Surrogate-model predictions

When a complex of Na in place of one Al atom and W substituting for Al in θ-Al2O3 in C2/m is calculated with ML-estimated HSE06, the binding energy of the 0 complex is 2.11 eV. When the N_O-F_i pair in hexagonal La2O3 is calculated with ML-predicted HSE06, the binding energy with the Fermi level at the conduction band's bottom is 0 eV. We ran surrogate HSE06 on one K atom in place of a host In atom immediately neighbouring Al occupying one Ga site in crystalline InGaZnO4, with Ga and Zn ordered in rows and found that its binding energy with pair and constituents neutral is 0.13 eV. We ran surrogate HSE06 on a complex of Hf substituting for Ga and a C interstitial in monoclinic Ga2O3 (remark: shallow levels aren't counted) and found that its +2/+1 ionization level above the VBM is 2.74 eV. We ran surrogate HSE06 on a nearest-neighbor pair of the O vacancy and Nb at a Ge site in α-quartz GeO2 (remark: shallow levels aren't counted) and found that its +3/+1 level, VBM-referenced is 2.24 eV. When a complex of an extra Fe atom between lattice sites and the Lu-on-Sn substitution at nearest-neighbour separation in rutile SnO2 is calculated with ML-HSE06 (remark: shallow levels aren't counted), the ε(+2/+1) referenced to the valence band edge is 1.3 eV. We ran ML-predicted HSE06 on Al on Hf's site next to B on Hf's site in Hf0.5Zr0.5O2 in hafnia's polar orthorhombic form, with Hf and Zr in alternate (001) planes (remark: shallow levels aren't counted) and found that its location of ε(+1/0) above the valence band edge is 0.76 eV. When aluminum replacing a silicon atom next to beryllium at a silicon site in quartz (SiO2) in P3221 is calculated with ML-estimated HSE06, the binding energy (attraction positive) for Al_Si(-1) + Be_Si(-1) → Al_Si–Be_Si(-2) is -0.33 eV. When W occupying one Zr site adjacent to Mg on the Zr sublattice in monoclinic ZrO2 is calculated with surrogate HSE06, the fixed-charge binding energy (q = -2) is 0.13 eV. We ran surrogate HSE06 on yttrium at a calcium site beside lutetium in place of one calcium atom in fluorite CaF2 (remark: shallow levels aren't counted) and found that its +2/0 level below the conduction band minimum is 1.26 eV. We ran surrogate HSE06 on the phosphorus vacancy beside magnesium substituting for gallium in zinc-blende GaP and found that its E_B (neutral) is 2.3 eV. We ran ML-predicted HSE06 on the Al_Mo-Ta_Mo pair in bulk 2H-MoS2 (remark: shallow levels aren't counted) and found that its E(-1/-2) − E_VBM is 0.34 eV. When the S_C-Co_i pair in 4H-SiC is calculated with ML-predicted HSE06, the binding energy for E_F pinned at mid-gap is -0.97 eV. We ran surrogate HSE06 hybrid DFT on a pair made of a substitutional tantalum impurity at the boron site and interstitial vanadium in hexagonal boron nitride (remark: shallow levels aren't counted) and found that its transition level above valence band (+2/+1) is 1.89 eV. When substitutional Ca on the Si sublattice diffusing with a Si vacancy in the -4 charge state in silicon is calculated with estimated r2SCAN, the hopping barrier for long-range diffusion is 2.31 eV. We ran surrogate HSE06 on interstitial H next to an extra, interstitial Li atom in rock-salt MgO (remark: shallow levels aren't counted) and found that its transition level below conduction band (+2/0) is 2.25 eV.